Estimates, from a fitted model

# ML-estimated average atomic volume [Å³]; ML-estimated coefficient of thermal expansion [10⁻⁶/K]
Re3S4Cl | 21 17.4
Gd$_3$Si$_3$O$_{10}$F | 12.4 7.2
LiNa$_3$SiO$_4$ | 11.8 19.4
Mg54Au17 | 19.9 20.3
H6Na3Rh | 11.4 35.7
NbRuGe | 15.2 8.6
Au₂Ni₄Nd (space group Pnma) | 15.3 12.7
Cr$_2$Nd$_2$Te$_2$O$_{13}$ | 13.1 6.4
BaV$_4$Cu$_3$O$_{12}$ (barium vanadium copper oxide) | 10.3 10.1
Al$_2$ScIO$_4$ | 14.2 9.9
Ca$_2$ZnP$_2$ (calcium zinc phosphide) | 22 13.4
Li$_2$SBr$_4$O$_4$ (space group P$\bar{1}$, No. 2) | 21 37.2
KSnP (space group P4/nmm) | 29 19.1
Ca$_{0.98}$Pr$_{0.02}$MnO$_3$ (calcium praseodymium manganese oxide) | 10.4 14.5
TiH$_8$Ag$_2$NOBr$_5$ | 16.4 25.3
Sr$_2$SnSe$_4$ (strontium tin selenide) | 30 14.2
SnSrSi$_2$O$_6$ | 14.0 10.2
CuH3CCl (space group P21/m) | 12.0 25.4
SrLuRu$_2$O$_8$ (strontium lutetium ruthenium oxide) | 12.6 9.5
Na$_2$MgCoF$_7$ (sodium magnesium cobalt fluoride) | 12.1 19.3
ordered Ba$_{0.5}$Sr$_{0.5}$SeO$_3$ | 16.9 19.4
Cs$_2$PtC$_{1.16}$O$_{0.84}$ | 28 23.5
Ca0.03Mn0.97F4 | 12.7 22.8
Co$_2$Ga$_5$BaAs$_6$P | 21 10.7
KMn$_2$GaBr$_8$ (potassium manganese gallium bromide) | 32 25.2
Fe$_7$Na$_4$P$_6$O$_{24}$ | 11.3 11.9
Ni$_2$TaBO$_6$ | 9.7 8.3
GaPtSb | 20 11.1
CuCaH$_8$Cl$_4$O$_4$ | 12.7 19.8
Ba2BiFeO5 | 17.1 10.4
KGaS2 | 25 19.8
BiLi$_3$H$_8$O$_7$ (space group P$\bar{1}$, No. 2) | 9.4 21.6